compound & space group & theory & elastic modulus c11 [GPa] \\
\hline
K₂Se₅ & C2/m, #12 & ML-r2SCAN+rVV10 & 30 \\
La₂Cu₂Mg & P4/mbm, #127 & ML-r2SCAN & 66 \\
Ba(OCN)I & Pnma & ML-r2SCAN & 47 \\
HfZrMo₁₂N₆ & P4/mbm, #127 & ML-r2SCAN & 509 \\
Sr₂OsAgN & P4/mmm, #123 & ML-r2SCAN & 119 \\
Co₂AsO₃(PO₄) & Cm, #8 & ML-r2SCAN+U & 194 \\
Hf(SeO₄)₂ & Pnma, #62 & ML-r2SCAN & 131 \\
AgScTe2 & P63/mmc & ML-r2SCAN & 80 \\